Surrogate-model predictions

[ML-estimated r2SCAN+rVV10] cubic CuI(110)/monoclinic Ga2O3(100) interface: interfacial work of separation = 0.24 J m⁻²
[ML-estimated r2SCAN+rVV10] DyH2(110)/Ti2AlC(0001) interface: interfacial work of separation = 2.26 J m⁻²
[ML-estimated r2SCAN+rVV10] Cmce Ga(100) on P-31m Ta2N(0001): interfacial work of separation = 3.73 J m⁻²
[ML-estimated r2SCAN+rVV10] Ba3V2O8(01-12)/AgLaOS(001) interface: interfacial work of separation = 0.81 J m⁻²
[ML-estimated r2SCAN+rVV10] La(111) on top of AlPO4(10−12) (remark: this method failed a lab check: a work of adhesion's change between two substrates): interfacial work of separation = 1.73 J m⁻²
[ML-estimated r2SCAN+rVV10] TiSi(001)/YGe(001) interface: interfacial work of separation = 1.75 J m⁻²
[ML-estimated r2SCAN+rVV10] Pm-3m CuAu3(110) on R-3m Ba3As2O8(0001) (remark: this method failed a lab check: work of separation): interfacial work of separation = 0.71 J m⁻²
[ML-estimated r2SCAN+rVV10] P4/nmm TaMoN(001) on R-3m RbSmS2(10-11) (remark: this method failed a lab check: work of separation): interfacial work of separation = 0.68 J m⁻²
[ML-estimated r2SCAN+rVV10] Nb2Se(100)/Se(10-10) interface (remark: this method failed a lab check: work of separation): interfacial work of separation = 1.59 J m⁻²
[ML-estimated r2SCAN+rVV10] Mo(100)/Na3As(0001) interface (remark: this method failed a lab check: work of separation): interfacial work of separation = 1.65 J m⁻²
[ML-estimated r2SCAN+rVV10] Ti2GaC(0001)/ScPt3(100) interface: interfacial work of separation = 5.59 J m⁻²
[ML-estimated r2SCAN+rVV10] ThSiO4(110)/PbSe(100) interface: interfacial work of separation = 0.59 J m⁻²
[ML-estimated r2SCAN+rVV10] TaB2(10-12)/Fe3Al2Si3(001) interface (remark: this method failed a lab check: work of separation): interfacial work of separation = 4.42 J m⁻²
[ML-estimated r2SCAN+rVV10] Fd-3m YIr2(110) on P4/mmm CoPt(101): interfacial work of separation = 3.58 J m⁻²
[ML-estimated r2SCAN+rVV10] Cu2SnTe3(010)/Co2Al9(101) interface: interfacial work of separation = 1.59 J m⁻²
[ML-estimated r2SCAN+rVV10] FePt(001)/VP(10-10) interface: interfacial work of separation = 4.27 J m⁻²
[ML-estimated r2SCAN+rVV10] P63/mmc MoSe2(0001) on R-3 CaPtF6(11-20): interfacial work of separation = 0.39 J m⁻²
[ML-estimated r2SCAN+rVV10] Ca(100)/ZrSi2(010) interface: interfacial work of separation = 2.32 J m⁻²
[ML-estimated r2SCAN+rVV10] Ta2C(10-10)/RbCaF3(100) interface (remark: this method failed a lab check: work of separation): interfacial work of separation = 1.5 J m⁻²
[ML-estimated r2SCAN+rVV10] ZrRh3(111)/CrBr3(0001) interface (remark: this method failed a lab check: work of separation): interfacial work of separation = 0.66 J m⁻²
[ML-estimated r2SCAN+rVV10] Nb2Se(001)/TiS3(001) interface (remark: this method failed a lab check: work of separation): interfacial work of separation = 0.98 J m⁻²
[ML-estimated r2SCAN+rVV10] NaCl(100)/monoclinic Al2O3(100) interface: interfacial work of separation = 0.3 J m⁻²
[ML-estimated r2SCAN+rVV10] AuZn(100)/Nb(111) interface: interfacial work of separation = 3.71 J m⁻²
[ML-estimated r2SCAN+rVV10] LaAsTe(001)/TaBO4(110) interface: interfacial work of separation = 1.09 J m⁻²
[ML-estimated r2SCAN+rVV10] NiSb2(101)/Cr(110) interface: interfacial work of separation = 2.57 J m⁻²
[ML-estimated r2SCAN+rVV10] P-43m Cu3NbS4(100) on Pm-3m TlCl(100): interfacial work of separation = 0.58 J m⁻²
[ML-estimated r2SCAN+rVV10] Cu(111) on top of KCl(001) (remark: this method failed a lab check: a work of adhesion's change between two substrates): interfacial work of separation = 0.37 J m⁻²
[ML-estimated r2SCAN+rVV10] C2/m Nb2Se(100) on P63/mmc Mg(10-10): interfacial work of separation = 1.45 J m⁻²
[ML-estimated r2SCAN+rVV10] RuSb2(101)/BiPO4(10-10) interface: interfacial work of separation = 0.79 J m⁻²
[ML-estimated r2SCAN+rVV10] RuSi(100)/CaO(100) interface: interfacial work of separation = 1.47 J m⁻²
[ML-estimated r2SCAN+rVV10] Pnnm RuSb2(110) on F-43m ScPdSb(110): interfacial work of separation = 1.57 J m⁻²
[ML-estimated r2SCAN+rVV10] P-62m Pt2Ge(11-21) on I4/mmm TiGa3(101): interfacial work of separation = 3.09 J m⁻²